Estimates, from a fitted model

# ML-estimated thermal conductivity k [W/mK]; ML-estimated ΔH_f [eV/atom]
Au1 Cs1 S2 is 0.81, -0.66
Sc0.2B0.8N is 13.6, -1.38
Na2 O3 Ti1 is 2.85, -2.68
LiY0.9Er0.1F4 is 4.74, -4.06
Cu0.45Li0.405Ag0.095InTe2 is 1.60, -0.47
Hf1 O8 Ti3 is 3.07, -3.39
Mn2 O5 Si1 is 4.16, -2.44
Al1 As3 Sb1 Tm3 is 1.89, -1.18